Note: every value here is a machine-learned estimate of the named method's result; none was calculated or measured. Some random noise has been added.

The short answer is that the ML-r2SCAN+rVV10 relaxed work of separation (cost per unit area of detaching the film, with the impurity on the more favourable face) for the Cu(111)/B-terminated TaB2(0001) interface with 10.8 atoms of nitrogen per square nanometre (remark: this method has passed no lab check, and failed one on pairs that react) is about 0.64 J m-2.
For the Pd(001)/baddeleyite-type ZrO2(-111) junction incorporating hydrogen at 5.6 atoms per nm² (remark: this method failed a lab check: a work of adhesion's change between two substrates), the ML-r2SCAN+rVV10 relaxed separation work (lower of the values for leaving the impurity on the film or on the substrate) is 0.9 J m-2.
For the relaxed work of separation (impurity left on the energetically preferred surface) for CaZrO3(001) covered first with sulfur at an areal density of 6.5 nm^-2 and then with W(110) (remark: this method failed a lab check: a work of adhesion's change between two substrates), the ML-r2SCAN+rVV10 value is about 0.6 J m-2.
ML-r2SCAN+rVV10 predicts the interfacial work of separation for Os(0001) in contact with PbF2(110) across an interface containing 5.1 atoms of chlorine per square nanometre (remark: this method failed a lab check: a work of adhesion's change between two substrates) to be 0.2 J m-2.
Going by ML-r2SCAN+rVV10, the relaxed film-substrate work of separation for TiN(001) on SrF2(110) with 6.4e14 aluminum atoms per square centimetre trapped beneath the film (remark: this method failed a lab check: a work of adhesion's change between two substrates) should be 0.5 J m-2.
Using ML-r²SCAN, we find that the work of separation (relaxed separated slabs minus the joined interface, per unit area, with the impurity on its preferred side) for the Sb(0001)/LaPO4(010) junction incorporating 9.3e14 oxygen atoms per square centimetre (remark: not checked against measurements) is 0.1 J m-2.
ML-r²SCAN predicts the relaxed separation work for an overlayer of Mg(0001) on TiB(101) with 1.7e14 oxygen atoms per square centimetre at the buried interface (remark: not checked against measurements) to be 2.1 J m-2.
Estimated work of separation (relaxed separated slabs minus the joined interface, per unit area, with the impurity on its preferred side) for Sr(111) on V2C(111) with 11.2 boron atoms per square nanometre where the two meet (remark: not checked against measurements) (ML-r²SCAN): 2.3 J m-2.
As for TiN(001) on Zr-terminated SrZrO3(010) with nitrogen at 1/2 monolayer coverage between them (remark: this method failed a lab check: a work of adhesion's change between two substrates), the relaxed film-substrate work of separation with ML-r2SCAN+rVV10 comes out at 0.38 J m-2.
Note that the ML-r2SCAN+rVV10 relaxed interfacial work of separation for NiSi2(110) covered first with a sheet density of 3.9e14 oxygen atoms per cm² and then with NiAl(110) (remark: this method has passed no lab check, and failed one on pairs that react) is 2.1 J m-2.
